Machine-learning estimates for known or invented materials (not calculations)

With ML-r2SCAN meta-GGA, we obtain for beta-Fe₂Mo₃O₁₂ an εs of 10.5.

Calculations on Sn(100) on Y2O3(110) (bixbyite structure) with ML-r²SCAN+rVV10 with HSE06 band edges yield an n-type barrier height of 2.09 eV.

Calculations on a-SiO₂/(Al,Hg)Ox/a-HfO₂ (Al:Hg = 50:50 in the interlayer) with ML-r2SCAN meta-GGA (remark: a learned potential made the glass; this method failed a lab check; the HfO2 is largely crystalline) yield a ΔVT of -0.457 V.

Calculations on orthorhombic Ag₂SbSe₃ in Pnma with ML-r²SCAN+rVV10 yield a predicted VBM–CBM gap of 0.00 eV.

Calculations on KHf2Pt2BiSb2 in P3m1 with ML-HSE06 hybrid DFT yield a predicted VBM–CBM gap of 0.06 eV.

With ML-r2SCAN meta-GGA, we obtain for monoclinic Cs₃Ti₂Al₃Hg₃Se₁₉ in C2 an electron effective mass m* of 2.70 mₑ.

Calculations on trigonal Sn₁₁GeSe₂₄(0001) surface in P3̄m1 with ML-r2SCAN meta-GGA yield an ionization energy of 6.22 eV.

With ML-r2SCAN meta-GGA, we obtain for tetragonal CaBe₈Cd₇Ge₁₆P₃₂ in I4̄ a shear modulus of 47.7 GPa.